{"compound": "O-terminated diamond(001)/RuB2 interface", "method": "ML-r2SCAN meta-GGA", "interfacial energy σ [J/m²]": -1.28}
{"compound": "3C-SiC(110)/VPd3 interface", "method": "ML-r2SCAN meta-GGA", "interfacial energy σ [J/m²]": 1.47}
{"compound": "AlAs(110)/YGa6 interface", "method": "ML-r2SCAN meta-GGA", "interfacial energy σ [J/m²]": 0.29}
{"compound": "InP(001)/Mg interface", "method": "ML-r2SCAN meta-GGA", "interfacial energy σ [J/m²]": -0.34}
{"compound": "c-BN(001)/ReO3 interface", "method": "ML-r2SCAN meta-GGA", "interfacial energy σ [J/m²]": -2.43}
{"compound": "Ca5Ag3 on InP(110)", "method": "ML-r2SCAN meta-GGA", "interfacial energy σ [J/m²]": -1.43}
{"compound": "3C-SiC(001)/Y5Si3 interface", "method": "ML-r2SCAN meta-GGA", "interfacial energy σ [J/m²]": 1.66}
{"compound": "Ti3Cu4 on AlGaSb2(110)", "method": "ML-r2SCAN meta-GGA", "interfacial energy σ [J/m²]": 0.22}
{"compound": "Si(111)/Mg5Ga2 interface", "method": "ML-r2SCAN meta-GGA", "interfacial energy σ [J/m²]": 0.60}
{"compound": "GaN(10-10)/ScIr interface", "method": "ML-r2SCAN meta-GGA", "interfacial energy σ [J/m²]": 0.54}
{"compound": "BP(001)/HfNi2Ga interface", "method": "ML-r2SCAN meta-GGA", "interfacial energy σ [J/m²]": 0.96}
{"compound": "GaP(001)/Gd3Si5 interface", "method": "ML-r2SCAN meta-GGA", "interfacial energy σ [J/m²]": -0.07}
{"compound": "Pd3Pb on AlAs(110)", "method": "ML-r2SCAN meta-GGA", "interfacial energy σ [J/m²]": 0.31}
{"compound": "GaP(110)/PdCu3 interface", "method": "ML-r2SCAN meta-GGA", "interfacial energy σ [J/m²]": 0.75}
{"compound": "4H-SiC(0001)/Cr3Si interface", "method": "ML-r2SCAN meta-GGA", "interfacial energy σ [J/m²]": 2.72}
{"compound": "TaIr on CdS(000-1)", "method": "ML-r2SCAN meta-GGA", "interfacial energy σ [J/m²]": 0.79}